compound  space group  system  theory  remark  result
amorphous Si80Mg20 oxynitride with 14% N  -  -  ML-r2SCAN with HSE06's shift  a learned potential made the glass; this method failed a lab check  predicted Tauc gap 6.0 eV
BiYSe3  R3m  -  ML-GW (G0W0@r2SCAN)  -  predicted E_gap 1.8 eV
Tl2PoBr6  Pna2_1  -  ML-HSEsol  -  static dielectric constant κ 17
BiRh2Te3  C2/c  -  ML-r2SCAN+rVV10  -  predicted E_gap 0.0 eV
AcGaO3  Pnma  neutral vacant Ac site (VAc), under actinium-rich conditions  ML-r2SCAN meta-GGA  -  formation energy 13.3 eV
Co(10-10)–1L-Bi2Te3 interface  -  -  ML-r2SCAN+rVV10 with HSE06 band edges  this method failed a lab check  electron Schottky barrier -0.7 eV
RuO2(110)–1L-GeS interface  -  -  ML-r2SCAN+rVV10 with HSE06 band edges  this method failed a lab check  electron Schottky barrier 1.5 eV
Y3Mg6Ag4Pt2  Amm2  -  ML-r2SCAN meta-GGA  -  shear modulus 25 GPa